These calculated values have been blurred a little, so none is exact

approximate HSE run on θ-alumina, Hf substitutional on Al paired with an Al vacancy defect finished: Eb ((Hf_Al-v_Al)⁰ formed from Hf_Al⁺ + v_Al⁻, energy released on pairing) = 0.8 eV
approximate HSE run on zinc-blende CdTe (space group F-43m), Na on Cd's site next to a vacancy of Te finished: Eb (neutral defects, energy released on pairing) = 1.27 eV
approximate HSE run on tetragonal germanium dioxide, F substitutional on O paired with a Ge vacancy defect (remark: F_O–v_Ge(+2) can rearrange into a lower defect; the host may rearrange around F_O–v_Ge(+2); a lower state of F_O–v_Ge(+2) may be missing; F_O–v_Ge(+1) can rearrange into a lower defect; the host may rearrange around F_O–v_Ge(+1); F_O–v_Ge can rearrange into a lower defect) finished: (2+/+) thermodynamic transition level above the valence band edge = 0.44 eV
approximate HSE run on monoclinic HfO2 (space group P21/c), Mg on Hf's site next to N on O's site finished: Eb ((Mg_Hf-N_O)²⁺ formed from Mg_Hf⁰ + N_O²⁺, energy released on pairing) = 3.75 eV
approximate HSE run on monoclinic zirconia (space group P21/c), Ca substitutional on Zr paired with a Ge substitutional on Zr (remark: the host may rearrange around Ca_Zr–Ge_Zr(0)) finished: (0/2−) thermodynamic transition level above the valence band edge = 1.91 eV
approximate HSE run on 2H-aluminum nitride, Si substitutional on Al paired with a Zr substitutional on Al (remark: the host may rearrange around Si_Al–Zr_Al(-2)) finished: Eb ((Si_Al-Zr_Al)²⁻ formed from Si_Al⁻ + Zr_Al⁻, energy released on pairing) = 1.46 eV
approximate HSE run on beta-gallium oxide, In substitutional on Ga paired with a Mg substitutional on Ga finished: (0/−) thermodynamic transition level above the valence band edge = 0.72 eV
approximate HSE run on beta-silicon nitride, C substitutional on N paired with a N vacancy defect finished: Eb ((C_N-v_N)³⁻ formed from C_N⁻ + v_N²⁻, energy released on pairing) = -1.28 eV